1. monoclinic Mg<sub>2</sub>AgZn<sub>6</sub> [C2/m, no. 12]: ML-r2SCAN universal anisotropy index 2.0
2. tetragonal Zr<sub>6</sub>V<sub>2</sub>In<sub>3</sub>SN<sub>4</sub> [P-42m, no. 111]: ML-r2SCAN universal anisotropy index 0.3
3. tetragonal La<sub>5</sub>Ho<sub>5</sub>CuS<sub>10</sub> [I4/m, no. 87]: ML-r2SCAN universal anisotropy index 1.2
4. orthorhombic KNaGeO<sub>3</sub> [Pna2<sub>1</sub>, no. 33]: ML-r2SCAN universal anisotropy index 0.4